Rough figures, taken from calculations and perturbed at random

With approximate hybrid DFT (HSE06), we obtain for the Sn–W complex (Sn_In–W_In) in monoclinic GaInO₄Zn (No. 10) (ordered alloy structure) (remark: Sn_In–W_In(+4) may not be converged; W_In(+3) may not be converged) a pair binding energy for Fermi level in the middle of the gap (positive = bound) of -0.79 eV.
Calculations on the S–vacancy complex (S_N–V_Al) in AlN with approximate hybrid DFT (HSE06) (remark: S_N–v_Al can rearrange into a lower defect; v_Al can rearrange into a lower defect) yield a pair binding energy for S_N• + V_Al′′′ → (S_N–V_Al)′′ (positive = bound) of 3.27 eV.
Calculations on the Se–Cl complex (Se_Si–Clᵢ) in Si with approximate hybrid DFT (HSE06) yield a pair binding energy for neutral pair from neutral constituents (positive = bound) of 1.37 eV.
With approximate hybrid DFT (HSE06), we obtain for the Li–Li complex (Li_Ga–Liᵢ) in GaN a pair binding energy for Li_Ga× + Liᵢ• → (Li_Ga–Liᵢ)• (positive = bound) of 0.87 eV.
With approximate hybrid DFT (HSE06), we obtain for the Al–F complex (Al_Hf–Fᵢ) in m-HfO₂ (remark: Al_Hf–F_i can rearrange into a lower defect; F_i can rearrange into a lower defect) a pair binding energy for Al_Hf′ + Fᵢ′ → (Al_Hf–Fᵢ)′′ (positive = bound) of 0.27 eV.
Calculations on the C–Zr complex (C_O–Zr_Al) in α-Al₂O₃ with approximate hybrid DFT (HSE06) (remark: C_O–Zr_Al(-2) is lower with its parts further apart; C_O–Zr_Al(-2) has rearranged away from the named sites; the host may rearrange around C_O–Zr_Al(-2)) yield a pair binding energy for C_O′′ + Zr_Al× → (C_O–Zr_Al)′′ (positive = bound) of 1.19 eV.
Calculations on the Be–Li complex (Be_Ga–Liᵢ) in beta-Ga₂O₃ with approximate hybrid DFT (HSE06) yield a pair binding energy for Fermi level at the conduction band minimum (positive = bound) of 1.22 eV.
With approximate hybrid DFT (HSE06), we obtain for the Al–Mg complex (Al_Zr–Mg_Hf) in monoclinic ordered Hf₀.₅Zr₀.₅O₂ (No. 7) (ordered alloy structure) (remark: Al_Zr–Mg_Hf can rearrange into a lower defect) a pair binding energy for Fermi level in the middle of the gap (positive = bound) of -0.42 eV.
Calculations on Ge on Si's site next to Mg on Si's site in 4H-SiC (P63mc) with approximate hybrid DFT (HSE06) yield a pair binding energy for Fermi level at the conduction band minimum (positive = bound) of -0.35 eV.
With approximate hybrid DFT (HSE06), we obtain for the N–Si complex (N_O–Si_Zr) in baddeleyite (O₂Zr) (remark: some electrons of Si_Zr(-2) may be the host's own) a pair binding energy for Fermi level at the conduction band minimum (positive = bound) of -0.31 eV.
With approximate hybrid DFT (HSE06), we obtain for the N–vacancy complex (N_As–V_Ga) in AsGa (remark: v_Ga can rearrange into a lower defect) a pair binding energy for N_As× + V_Ga′′ → (N_As–V_Ga)′′ (positive = bound) of 0.05 eV.